Predictions of a model fitted to DFT for materials that may not exist

We ran ML-r2SCAN+rVV10 on the (101) surface of RbMgBr3 in Pnma and found that its ionization energy is 6.5 eV.
We ran ML-r2SCAN on Fe$_3$Hf$_2$Na$_{10}$N$_9$ in No. 5 and found that its bulk modulus is 63 GPa.